Estimates, from a fitted model

Moreover, F2 has an ML-estimated elastic stiffness c_11 of 4.0 GPa.